# Machine-learning estimates

1. glassy zirconium scandium calcium oxide (Sc/(Zr+Sc+Ca) = 0.35, Ca/(Zr+Sc+Ca) = 0.09): ML-r2SCAN+rVV10 (remark: a learned potential made the glass) formation energy -3.69 eV per atom